Ga2SiS [I-42d], Mn on Ga's site | ML-HSE (remark: further charges may be stable) | (0/-1) acceptor level above the valence band 0.9 eV
C5H22Si11NGa [P-1] | ML-r²SCAN+rVV10 | average electron effective mass 1.8 mₑ
scandium orthoborate [R-3c] | ML-r²SCAN | optical dielectric constant calculated with r2SCAN 3.6
ScNi4P2 [Cmmm] | ML-r²SCAN | predicted energy gap 0.0 eV
HfC/Si(111) Schottky junction | ML-r²SCAN | interface energy 1.1 J/m^2
TiTa2Nb2 [R-3m] | ML-r²SCAN | formation energy from the elements 0.0 eV/atom
B1 N1 Ni1 Zr1 [I4mm] | ML-r²SCAN | B_0 249 GPa
K1 Sc1 Te2 [R-3m] | ML-r²SCAN+rVV10 | κ_L (avg., isotopically pure, 300 K, r2SCAN-BTE) 3 W/m·K
KBiTi2O6 [Amm2], neutral Bi vacancy, Bi-rich | ML-r²SCAN | defect formation energy 6.3 eV
melt-quenched amorphous W19Si45C36 (at.%, density 1.787 g/cm³) | ML-r²SCAN+rVV10 (remark: a learned potential made the glass) | E 105 GPa
(110) Eu1 La3 O6 surface [I41md], from the bulk band edges | ML-r²SCAN | ionization potential (IP) 4.0 eV
a-SiO2/a-HfO2 interface with Hg–Sr oxide interlayer (cation ratio 50:50) | ML-r²SCAN (remark: a learned potential made the glass; this method failed a lab check; the HfO2 is largely crystalline) | V_th shift -1.07 V